Machine-learning estimates, not calculations

When a H interstitial beside Zr in place of one Si atom in β-Si3N4 in P63/m is calculated with surrogate HSE06, the binding energy (positive if they attract) (Zr_Si(-2) + H_i(-1) → Zr_Si–H_i(-3)) is -0.15 eV.

When Mg on the Hf site beside Ca on the Hf site in ferroelectric orthorhombic HfO2 is calculated with ML-HSE06, the stabilization energy of the pair in Ca_Hf(0) + Mg_Hf(-2) → Ca_Hf–Mg_Hf(-2) is 0.94 eV.

When C on N's site next to interstitial vanadium (V, which isn't a vacancy) in wurtzite AlN in P63mc is calculated with estimated HSE06 hybrid DFT, the E_bind (positive means attraction) for C_N[0] + vanadium_i[2+] ⇌ (C_N–vanadium_i)[2+] is 2.71 eV.

We ran ML-estimated HSE06 on a chlorine interstitial next to an iron interstitial in monoclinic ZrO2 and found that its binding energy (positive if they attract) (Fermi level at the conduction band's bottom) is 0.27 eV.

We ran ML-estimated HSE06 on a nearest-neighbor pair of a Fe_i interstitial and substitutional Ni on the Ga sublattice in β-Ga2O3 and found that its stabilization energy of the pair in Ni_Ga(-1) + Fe_i(0) → Ni_Ga–Fe_i(-1) is 0.34 eV.

We ran ML-HSE06 on a single O vacancy directly beside P at a site normally held by O in quartz (SiO2) in P3221 and found that its binding energy with the Fermi level at the valence band's top is -1.85 eV.

We ran ML-predicted HSE06 on the Zn_Ge-C_i complex in diamond-cubic Ge in Fd-3m and found that its binding energy (positive if they attract) (Zn_Ge(-2) + C_i(+1) + h⁺ → Zn_Ge–C_i(0)) is 1.38 eV.

We ran surrogate HSE06 on a complex of an extra, interstitial lithium atom and an extra, interstitial nitrogen atom in wurtzite GaN and found that its complex binding energy, Li_i(+1) + N_i(0) → Li_i–N_i(+1) is 0.52 eV.

We ran ML-predicted HSE06 on a nearest-neighbor pair of an O atom at an interstitial site and P on the C site in C in Fd-3m and found that its binding energy (positive if they attract) (between neutral defects) is 0.85 eV.

When a nearest-neighbor pair of Mg in place of one In atom and an As_Zn substitution in crystalline InGaZnO4, with Ga and Zn ordered in rows is calculated with ML-estimated HSE06, the binding energy at E_F = the conduction band's bottom is 0.38 eV.

We ran ML-predicted HSE06 on Ag on Zr's site next to interstitial O in HfZrO4 in Pc (an ordered alloy) and found that its charge-conserving binding energy for Ag_Zr(-1) + O_i(0) → Ag_Zr–O_i(-1) is 1.1 eV.

We ran surrogate HSE06 on the Na_Sr-N_i complex in tetragonal SrTiO3 and found that its binding energy (positive if they attract) (Na_Sr(-1) + N_i(0) → Na_Sr–N_i(-1)) is 0.16 eV.

We ran estimated HSE06 on the Fe_Sc-Sn_Sc pair in C-type Sc2O3 and found that its energy released by the reaction Fe_Sc(0) + Sn_Sc(+1) → Fe_Sc–Sn_Sc(+1) is 0.04 eV.

We ran ML-estimated HSE06 on an interstitial Fe atom adjacent to substitutional I on the Si site in silicon and found that its defect-pair binding energy for I_Si(0) + Fe_i(0) → I_Si–Fe_i(0) is 0.64 eV.

We ran ML-estimated HSE06 on substitutional In on the C site as a nearest neighbour of Br at a site normally held by C in 4H-SiC and found that its equilibrium binding energy at the valence band's top is -1.04 eV.

We ran ML-HSE06 on one Mg atom in place of a host Si atom immediately neighbouring substitutional Al on the Ge site in zinc-blende SiGe (an ordered alloy) and found that its binding energy, neutral complex from neutral partners is 0.6 eV.

We ran ML-HSE06 on the As_Ge-C_i complex in quartz-type GeO2 and found that its binding energy with the Fermi level at the host's own trapped hole's level is -1.1 eV.

We ran ML-HSE06 on the Mg_Si-Na_Si complex in orthorhombic Si2N2O and found that its binding energy (positive if they attract) (between neutral defects) is 2.3 eV.

When Be on B's site next to Ti on B's site in bulk hexagonal BN is calculated with ML-predicted HSE06, the binding energy for Be_B(-1) + Ti_B(-1) → Be_B–Ti_B(-2) is -0.5 eV.

We ran surrogate HSE06 on a nearest-neighbor pair of yttrium in place of one indium atom and a B_In substitution in zinc-blende InP in F-43m and found that its binding energy for all-neutral constituents is 0.12 eV.

When the Si_Ga-C_i pair in zinc-blende GaP in F-43m is calculated with surrogate HSE06, the complex binding energy, Si_Ga(+1) + C_i(-1) → Si_Ga–C_i(0) is 1.01 eV.

We ran ML-estimated HSE06 on the Fe_In-Zr_In pair in bixbyite In2O3 in Ia-3 and found that its complex binding energy, Fe_In(+1) + Zr_In(+1) → Fe_In–Zr_In(+2) is -0.18 eV.

When one Ca atom in place of a host Sn atom and an extra H atom between lattice sites on neighbouring sites in rutile SnO2 is calculated with ML-estimated HSE06, the binding energy of the pair in charge state -1 is 1.4 eV.